Estimates from a network trained on simulations for materials that may not exist:

1. R3m CsGeI3(11-20) on F-43m AlAs(110): ML-r2SCAN+rVV10 with HSE06 band edges CBM of CsGeI$_3$ relative to AlAs -0.9 eV
2. Fm-3m Li2S(110) on F-43m ZnTe(110): ML-r2SCAN+rVV10 with HSE06 band edges CBM of Li$_2$S relative to ZnTe 0.6 eV